# Values estimated by a neural network for materials that may not exist (not simulated directly)

Q: What does ML-r2SCAN give for Cu2MgSiS4 (C2/c)?
A: The density of states effective mass for electrons is 0.30 mₑ.